Machine-learning estimates, not calculations

1. theta-Al2O3, Re_Al substitution paired with a Cl atom at an interstitial site: estimated HSE06 (remark: shallow levels aren't counted) transition level above valence band (-1/-2) 6.13 eV
2. ferroelectric orthorhombic HfO2, nearest-neighbor pair of interstitial O and a Co interstitial: estimated HSE06 (remark: shallow levels aren't counted) ε(-1/-2) above the valence band maximum 4.65 eV
3. zircon-type ZrSiO4, boron on the zirconium site paired with a La_Zr substitution: ML-HSE06 (remark: shallow levels aren't counted) energy of the +1/0 transition above the valence band top 0.39 eV
4. InGaZnO4 (space group P2/m), 1NN complex of an extra Mn atom between lattice sites with Sr at a site normally held by In, an ordered alloy: estimated HSE06 (remark: shallow levels aren't counted) thermodynamic +2/+1 level above the valence band 1.46 eV